tetragonal Cu2FeInSe4 (I-42m), V_{Se}, defect formation energy minimized over growth conditions / ML-r²SCAN with HSE06 band edges (remark: further charges may be stable) / defect formation energy at mid-gap: 1.8 eV
orthorhombic Ra4Sm5Al15Pb6O40 (110) surface (Pmc21) / ML-r2SCAN meta-GGA / energy of nitrogen adsorption with the regularized-restored SCAN (r²SCAN) functional: 1.1 eV